# Values estimated by a neural network for possibly hypothetical materials (not simulated directly)

We ran ML-r²SCAN+rVV10 on Pb2Cs2O3 in I2_13, #199 (for T = 300 K) and found that its isotopically pure κ_ph is 1.03 W/(m K).
When SrZnO2 in P321 is calculated with ML-PBEsol+U (remark: without LO-TO splitting), the ω_max(Γ) is 635 cm-1.
When amorphous AlBOxNy (Al:B = 86:14, O:N = 61:39) is calculated with ML-r²SCAN+rVV10 (remark: a learned potential made the glass), the Young's modulus is 180 GPa.
When Sc5Si3(10-11)/V2GaC(0001) is calculated with ML-r²SCAN+rVV10 (remark: this method failed a lab check), the work of separation W_sep is 3.76 J/m2.